ML-r²SCAN, from the Fermi surface predicts that NbAlBi4IrPt [P4/mmm] has a mean plasma frequency of 3.85 eV.

ML-r2SCAN predicts that Ba$_{5}$Al$_{4}$Ra [P4/mmm] has a plasma frequency of 2.90 eV.

ML-r2SCAN gives Pd$_{7}$Bi$_{2}$ [P4$_{2}$/mnm] a plasma frequency of 3.44 eV.

ML-r2SCAN predicts that Sc$_{4}$SiB$_{4}$S [P$\bar{6}$m2] has a plasma frequency of 3.60 eV.

ML-r²SCAN+rVV10 predicts that NiAuO$_{6}$ [R$\bar{3}$] has a plasma frequency of 2.32 eV.

ML-r2SCAN gives ScCrPd$_{6}$ [P4/mmm] a plasma frequency of 3.33 eV.

ML-r²SCAN+rVV10 gives ZrNbMoS$_{5}$ [P$\bar{1}$] a plasma frequency of 1.78 eV.

ML-r²SCAN+rVV10 predicts that InSn$_{2}$S$_{4}$ [R$\bar{3}$m] has a plasma frequency of 2.74 eV.